Approximate values: calculated results with some random noise added.

The approximate HSE06 functional places the binding energy (positive if they attract) (between neutral defects) for a complex of a substitutional Sn impurity at the Si site and interstitial O (Sn_Si–O_i) in α-quartz silica at -0.11 eV.
The binding energy (positive if they attract) (between neutral defects) obtained with approximate HSE06 for a complex of a substitutional Au dopant and a Cr interstitial defect (Au_Si–Cr_i) in diamond cubic silicon (Fd-3m) is 1.8 eV.
With approximate HSE06, the binding energy (positive if they attract) (between neutral defects) for a complex of a substitutional Ga impurity at the Mg site and a substitutional Ga impurity at the Mg site (GaMg–GaMg) in rock-salt magnesium oxide is about 1.58 eV.
The approximate HSE06 functional places the binding energy (positive if they attract) (between neutral defects) for a complex of a substitutional Be impurity at the Ga site and a substitutional F impurity at the O site (BeGa–FO) in beta-gallium oxide at 4.20 eV.
Applied to Cl on Te's site next to a vacancy of Te in ZnTe (F-43m) (remark: Cl_Te–v_Te(0) can rearrange into a lower defect; the host may rearrange around Cl_Te–v_Te(0); v_Te can rearrange into a lower defect), approximate HSE06 gives the binding energy (positive if they attract) (between neutral defects) as 1.1 eV.
Within the approximate HSE06 approximation, the binding energy (positive if they attract) (between neutral defects) for F on O's site next to Zn on In's site in bixbyite In2O3 (Ia-3) takes the value about 2.5 eV.
Estimated binding energy (positive if they attract) (between neutral defects) for Ge on Al's site next to Sc on Al's site in wurtzite AlN (P63mc) (approximate HSE06): 0.99 eV.
If you need the binding energy (positive if they attract) (between neutral defects) for P on S's site next to W on Mo's site in 2H-MoS2 (P63/mmc), approximate HSE06 gives about 0.01 eV.
For reference, the approximate HSE06 binding energy (positive if they attract) (between neutral defects) for Ge on Ga's site next to Mg on Ga's site in β-Ga2O3 (C2/m) is about 3.70 eV.
Approximate HSE06 binding energy (positive if they attract) (between neutral defects) for interstitial O next to interstitial O in monoclinic HfO2 (P21/c) (remark: O_i–O_i(0) is lower with its parts further apart): 0.1 eV.
Evaluating the binding energy (positive if they attract) (between neutral defects) for a complex of a substitutional In impurity at the Zn site and a substitutional N impurity at the Se site (InZn–NSe) in zinc-blende ZnSe (F-43m) with approximate HSE06 gives 3.44 eV.
Applied to a complex of a substitutional O impurity at the P site and a H interstitial defect (O_P–H_i) in cubic gallium phosphide, approximate HSE06 gives the binding energy (positive if they attract) (between neutral defects) as 1.95 eV.
The binding energy (positive if they attract) (between neutral defects) for a complex of a substitutional Mo impurity at the W site and a substitutional O impurity at the Se site (MoW–OSe) in 2H-tungsten diselenide, according to approximate HSE06, is about 0.4 eV.
The approximate HSE06 functional places the binding energy (positive if they attract) (between neutral defects) for a complex of a substitutional Mg impurity at the Ga site and a substitutional Zn impurity at the Ga site (MgGa–ZnGa) in zinc-blende gallium phosphide at about -0.29 eV.
The binding energy (positive if they attract) (between neutral defects) obtained with approximate HSE06 for a complex of a substitutional Si impurity at the Ga site and a substitutional Zn impurity at the Ga site (SiGa–ZnGa) in CuAu-type InGaAs2 (ordered alloy) is 0.67 eV.
